A machine-learned model estimated all of the following values to approximate the stated functional; they are not calculations or measurements. Some random noise has been added.

Note that the estimated r²SCAN relaxed work of separation (cost per unit area of detaching the film, with the impurity on the more favourable face) for an overlayer of Sb(0001) on X1 oxyorthosilicate-structured La$_2$SiO$_5$(100) with 0.33 ML of O at the buried interface (remark: not checked against measurements) is 0.3 J/m^2.
Q: What is the estimated r²SCAN+rVV10 relaxed separation work for La(111) deposited over C at a coverage of 1.57 ML on rock salt-structured HfC(001) (remark: this method has passed no lab check, and failed one on pairs that react)? A: 1.2 J/m^2.
With estimated HSE, the binding energy (positive if they attract) (between neutral defects) for H on Ge's site next to Re on Si's site in zinc-blende SiGe (F-43m, an ordered alloy) is 2.5 eV.
Q: What is the estimated HSE binding energy (positive if they attract) (between neutral defects) for a Zn–Al defect pair (Zn_{i}–Al_{i}) in zincblende SiGe (long-range-ordered alloy)? A: about 1.1 eV.
The entry for a Hf atom occupying an In lattice site next to a Si atom occupying an O lattice site in IGZO (P2/m, ordered arrangement of the alloy atoms) records the estimated HSE binding energy of the complex (neutral defects, energy released on pairing) as about 0.5 eV.
When an interface holding 1.4e15 S atoms per square centimetre between Re(0001) and ZrO$_2$($\bar{1}$11) (baddeleyite type) (remark: this method failed a lab check: a work of adhesion's change between two substrates) is treated with estimated r²SCAN+rVV10, the relaxed separation work (lower of the values for leaving the impurity on the film or on the substrate) is 0.4 J/m^2.
The estimated HSE prediction for the binding energy (positive if they attract) (between neutral defects) of a complex of a Re dopant on a Ge site and Zr in an interstitial position in zinc-blende Si0.5Ge0.5 (F-43m, No. 216, ordered alloy) is 2.3 eV.
At the estimated r²SCAN+rVV10 level, the work of separation after relaxation for Nb(110) on rock salt-structured HfN(110) with B at a coverage of 0.55 ML between them (remark: this method has passed no lab check, and failed one on pairs that react) is 4.2 J/m^2.
Based on estimated r²SCAN, the solute segregation energy (energy with the dopant at its preferred interface site less that with it in the semiconductor) for Cu at an interstitial site placed at the BaGe$_6$ (relaxed from COD 4341768)-on-Si(001) interface (remark: an idealized interface) is estimated at about -1.63 eV.
This section concerns Au(001) on C-terminated tungsten carbide-structured WC(0001) with O impurities at 4.6e14 cm⁻² between them (remark: not checked against measurements), whose relaxed work of separation (impurity left on the energetically preferred surface) in estimated r²SCAN is 1.27 J/m^2.
For the binding energy (positive if they attract) (between neutral defects) for a Sn dopant on a Si site neighboring a Ga dopant on a Si site (Sn<sub>Si</sub>–Ga<sub>Si</sub>) in zinc blende SiGe (F-43m, ordered alloy), the estimated HSE value is about 0.60 eV.
